Properties predicted by machine learning for known or invented materials (not calculations)

[ML-r2SCAN] amorphous SiO2/HfO2 with an oxide layer of 50% Ba and 50% Li, at 3.6×10¹⁴ cations/cm² (remark: a learned potential made the glass; this method failed a lab check; the HfO2 is largely crystalline): ΔV_T = -1.199 V
[ML-r2SCAN] amorphous SiO2/HfO2 interface modified by an oxide layer of 75 at.% Sc and 25 at.% Gd on a cation basis (remark: a learned potential made the glass; this method failed a lab check; the HfO2 is largely crystalline): ΔV_T = -0.209 V
[ML-r2SCAN] amorphous SiO2/HfO2 with an oxide layer of 50% Ca and 50% U (remark: a learned potential made the glass; this method failed a lab check; the HfO2 is largely crystalline): ΔV_T = -0.382 V
[ML-r2SCAN] amorphous SiO2/HfO2 with an oxide layer of 75% Be and 25% Ce (remark: a learned potential made the glass; this method failed a lab check; the HfO2 is largely crystalline): ΔV_T = -0.150 V
[ML-r2SCAN] amorphous SiO2/HfO2 interface modified by an oxide layer of 75 at.% Gd and 25 at.% Dy on a cation basis (remark: a learned potential made the glass; this method failed a lab check; the HfO2 is largely crystalline): ΔV_T = -0.432 V
[ML-r2SCAN] amorphous SiO2/HfO2 interface modified by an oxide layer of 75 at.% In and 25 at.% Ta on a cation basis (remark: a learned potential made the glass; this method failed a lab check; the HfO2 is largely crystalline): ΔV_T = -0.116 V
[ML-r2SCAN] amorphous SiO2/HfO2 interface modified by an oxide layer of 75 at.% La and 25 at.% Ti on a cation basis (remark: a learned potential made the glass; this method failed a lab check; the HfO2 is largely crystalline): ΔV_T = -0.496 V
[ML-r2SCAN] a-SiO2/a-HfO2 (oxide layer: 50% Dy + 50% Zr, 10.9×10¹⁴ cations/cm²) (remark: a learned potential made the glass; this method failed a lab check; the HfO2 is largely crystalline): ΔV_T = -0.233 V
[ML-r2SCAN] amorphous SiO2/HfO2 with an oxide layer of 50% Bi and 50% Gd, at 10.9×10¹⁴ cations/cm² (remark: a learned potential made the glass; this method failed a lab check; the HfO2 is largely crystalline): ΔV_T = -0.619 V
[ML-r2SCAN] amorphous SiO2/HfO2 interface modified by an oxide layer of 75 at.% B and 25 at.% Ac on a cation basis (remark: a learned potential made the glass; this method failed a lab check; the HfO2 is largely crystalline): ΔV_T = -0.379 V
[ML-r2SCAN] amorphous SiO2/HfO2 interface modified by an oxide layer of 75 at.% La and 25 at.% Lu on a cation basis (remark: a learned potential made the glass; this method failed a lab check; the HfO2 is largely crystalline): ΔV_T = -0.544 V
[ML-r2SCAN] amorphous SiO2/HfO2 with an oxide layer of 50% Sc and 50% Ta (remark: a learned potential made the glass; this method failed a lab check; the HfO2 is largely crystalline): ΔV_T = -0.094 V